Estimates from a network trained on simulations for possibly hypothetical materials.

At the ML-r²SCAN level, the (001) facet of Fe2CoPd3 (Cmmm, No. 65) shows a work function of 4.6 eV.

According to ML-r2SCAN+rVV10, Fm-3m KCl(100) on P-31m CaSb2O6(10-12) (remark: this method failed a lab check) has a work of separation of 0.5 J/m².

According to ML-HSE, Hf2V4CuSi4Ir2 (R-3m, No. 166) has a predicted band gap of 0.0 eV.

At the ML-r2SCAN+rVV10 level, Ag4CdSi2S7 (Cc) (at 300 K) shows an isotopically pure lattice thermal conductivity of 0.4 W/(m K).

At the ML-HSE06+D3 level, Y3Tl2SeS3 (P-3m1, No. 164) shows a predicted band gap of 0.0 eV.

At the ML-HSE level, F on Se's site in GeAsSe (C2/m) (remark: further charges may be stable) shows a transition level above valence band (+1/0) of 0.5 eV.

According to ML-r²SCAN, InTi2N2 (P4/nmm, No. 129) has a plasma energy in r2SCAN of 4.2 eV.

According to ML-PBE0, orthorhombic YbAlO3 has a static dielectric constant of 16.

According to ML-r2SCAN+rVV10, the (001) facet of Ag2ZnCoS3 (Pm, No. 6) has an ionization energy of 5.2 eV.

At the ML-r²SCAN level, Si3N4 (I-4m2) (at 300 K) shows an isotopically pure lattice thermal conductivity of 203 W/(m K).

At the ML-HSE level, Sb_Ge in C8H8Cu2Ge8 (P2_1/c, No. 14) (remark: further charges may be stable) shows a transition level above valence band (+1/0) of 1.5 eV.

At the ML-r2SCAN+rVV10 with HSE06 band edges level, monolayer PdSe2 in contact with graphite (remark: this method failed a lab check) shows an electron barrier of 1.0 eV.

At the ML-r²SCAN level, VPt/c-BN(001) shows an interface energy of 3.4 J/m².

At the ML-HSE level, CdTe (P3_221, No. 154) shows an electronic permittivity of 10.

At the ML-r²SCAN level, Ru2Si/GaN(10-10) shows an interface energy of 1.9 J/m².

According to ML-RPBE, the (11-21) facet of Sc3Au2Sn3 (P-62m, No. 189) has an adsorption energy of C by RPBE of 2.6 eV.